Estimates, from a fitted model

CaAgF3 has an ML-estimated elastic constant c44 of approximately 18.1 GPa.